a-Si8Sb21Te60Se11 was studied in ML-r²SCAN+D3 (remark: a learned potential made the glass), where its formation energy equals 0.0 eV/atom. Within ML-r²SCAN+D3, amorphous As33Ga10Ge4S17Se36 (remark: a learned potential made the glass) is found to have a formation energy of -0.2 eV/atom. a-Si0.54Al0.46O1.159N0.407 was studied in ML-r2SCAN (remark: a learned potential made the glass), where its formation energy equals -2.4 eV/atom. SiO2-Ta2O5-MgO glass (molar ratio 90.2:3.6:6.2) was studied in ML-r2SCAN (remark: a learned potential made the glass), where its formation energy equals -2.9 eV/atom. amorphous Si54Al46 oxynitride with 5% N was studied in ML-r2SCAN (remark: a learned potential made the glass), where its formation energy equals -2.9 eV/atom. a-Ge29Si10S61 was studied in ML-r²SCAN+D3 (remark: a learned potential made the glass), where its formation energy equals -0.4 eV/atom. a-Si11S89 was studied in ML-r²SCAN+D3 (remark: a learned potential made the glass), where its formation energy equals -0.2 eV/atom. Within ML-r2SCAN, SiO2-Sc2O3 glass (molar ratio 87:13) (remark: a learned potential made the glass) is found to have a formation energy of -3.1 eV/atom. Within ML-r²SCAN+D3, amorphous Ge13S38Se49 (remark: a learned potential made the glass) is found to have a formation energy of 0.0 eV/atom. Within ML-r2SCAN, a-GeO1.24N0.507 (remark: a learned potential made the glass) is found to have a formation energy of -1.6 eV/atom. Within ML-r2SCAN, amorphous 47.2Ta2O5·40TiO2·12.8La2O3 (remark: a learned potential made the glass) is found to have a formation energy of -3.0 eV/atom. a-Ge13Si6Sb19Se62 was studied in ML-r²SCAN+D3 (remark: a learned potential made the glass), where its formation energy equals -0.2 eV/atom.